# ML estimates for possibly hypothetical materials (not calculations)

When Co3GaIr2 (space group No. 194) is calculated with ML-r2SCAN, the reflectivity for light of wavelength 550 nm is 63 %. We ran ML-r2SCAN+rVV10 on Bi2CrMg2 (space group No. 141) and found that its reflectivity for light of wavelength 550 nm is 45 %. We ran ML-r2SCAN on LaAu6Cu2 (space group Immm) and found that its reflectivity for light of wavelength 550 nm is 58 %. We ran ML-r2SCAN on CuFe4Ni3 (space group No. 25) and found that its reflectivity for light of wavelength 550 nm is 60 %. When LaPd3Si2 (space group No. 191) is calculated with ML-r2SCAN, the reflectivity for light of wavelength 550 nm is 45 %. When PSb3Sc4 (space group No. 5) is calculated with ML-r2SCAN, the reflectivity for light of wavelength 550 nm is 43 %. We ran ML-r2SCAN on Ac3Cu14Se12 (space group Pnma) and found that its reflectivity for light of wavelength 550 nm is 34 %. We ran ML-r2SCAN on Cu4GaSr2Zn2 (space group No. 139) and found that its reflectivity for light of wavelength 550 nm is 66 %. When NaNb2 (space group No. 139) is calculated with ML-r2SCAN, the reflectivity for light of wavelength 550 nm is 56 %. We ran ML-r2SCAN on Au3Ge2In2RhRu (space group No. 156) and found that its reflectivity for light of wavelength 550 nm is 54 %. We ran ML-r2SCAN on Ni2GeS (space group Fm-3m) and found that its reflectivity for light of wavelength 550 nm is 53 %. When CuOTeZn (space group No. 225) is calculated with ML-r2SCAN+rVV10, the reflectivity for light of wavelength 550 nm is 20 %. When AgAs2La2O2Pd (space group No. 115) is calculated with ML-r2SCAN, the reflectivity for light of wavelength 550 nm is 28 %. We ran ML-r2SCAN on GaLa2Sc (space group No. 123) and found that its reflectivity for light of wavelength 550 nm is 63 %. When Fe5In2Si2 (space group No. 64) is calculated with ML-r2SCAN, the reflectivity for light of wavelength 550 nm is 53 %. When Ca2Mg5Al2In8 (space group P-3m1) is calculated with ML-r2SCAN, the reflectivity for light of wavelength 550 nm is 77 %. We ran ML-r2SCAN on HgIrRuSc (space group No. 216) and found that its reflectivity for light of wavelength 550 nm is 50 %. When AgLaNiSn2 (space group No. 129) is calculated with ML-r2SCAN, the reflectivity for light of wavelength 550 nm is 47 %. We ran ML-r2SCAN on CoSn8Sr4 (space group No. 25) and found that its reflectivity for light of wavelength 550 nm is 56 %. When InPdSn4 (space group No. 12) is calculated with ML-r2SCAN, the reflectivity for light of wavelength 550 nm is 75 %. When Ba3InRh (space group No. 6) is calculated with ML-r2SCAN, the reflectivity for light of wavelength 550 nm is 46 %. When Ag2Ba2Pd3 (space group No. 63) is calculated with ML-r2SCAN, the reflectivity for light of wavelength 550 nm is 45 %. When Pd6Pt2Sn (space group No. 12) is calculated with ML-r2SCAN, the reflectivity for light of wavelength 550 nm is 66 %. When Cu2Zn3Zr (space group No. 194) is calculated with ML-r2SCAN, the reflectivity for light of wavelength 550 nm is 53 %. We ran ML-r2SCAN on Ga3MgPt3 (space group No. 160) and found that its reflectivity for light of wavelength 550 nm is 58 %. When Ge3Ni2Pt18Sc (space group No. 25) is calculated with ML-r2SCAN, the reflectivity for light of wavelength 550 nm is 62 %. We ran ML-r2SCAN on GeMg2Pt5 (space group No. 55) and found that its reflectivity for light of wavelength 550 nm is 67 %. When HN3Pu2 (space group No. 71) is calculated with ML-r2SCAN, the reflectivity for light of wavelength 550 nm is 29 %. When Ba2Ir6SbSn (space group No. 12) is calculated with ML-r2SCAN, the reflectivity for light of wavelength 550 nm is 54 %. When La6Pt5 (space group No. 71) is calculated with ML-r2SCAN, the reflectivity for light of wavelength 550 nm is 50 %. When Ag8Ca10STe (space group No. 123) is calculated with ML-r2SCAN, the reflectivity for light of wavelength 550 nm is 51 %. When Ag2BaGa5 (space group No. 71) is calculated with ML-r2SCAN, the reflectivity for light of wavelength 550 nm is 69 %.